ML estimates for materials that may not exist

Hf2Cr4Si3Pt4C3 [I-42m, #121]; ML-r²SCAN; electron-phonon resistivity at 300 K: 112 μΩ cm